# Properties predicted by machine learning for possibly hypothetical materials (not simulated directly)

We ran ML-hybrid DFT (HSE06) on ordered Ca2Mg0.5Zn0.5P2 (space group C2/m, No. 12) and found that its high-frequency dielectric constant ε∞ is 7.53.
When CdCl2 (space group F-43m) is calculated with ML-hybrid DFT (HSE06), the high-frequency dielectric constant ε∞ is 3.16.
We ran ML-hybrid DFT (HSE06) on Ca4EuO(AlO3)3 (space group Cm, No. 8) and found that its high-frequency dielectric constant ε∞ is 3.10.
We ran ML-hybrid DFT (HSE06) on Sr2ZrSnGe2O10 (space group P21/c) and found that its high-frequency dielectric constant ε∞ is 3.31.
When Mg(ClO4)2 (space group P2_1/c, No. 14) is calculated with ML-HSE06, on the structure from r2SCANh, the high-frequency dielectric constant (HSE06) is 2.26.
We ran ML-DFT (r2SCAN) on PrNdW2N6 (space group Pc, No. 7) and found that its high-frequency dielectric constant ε∞ is 11.2.
We ran ML-DFT (r2SCAN) on Zn2BiSb3 (space group P4_1, No. 76) and found that its electronic dielectric permittivity εel (r2SCAN meta-GGA) is 19.1.
We ran ML-hybrid DFT (HSE06) on Fe4TiSi2O9F6 (space group Pm, No. 6) and found that its high-frequency dielectric constant ε∞ is 3.39.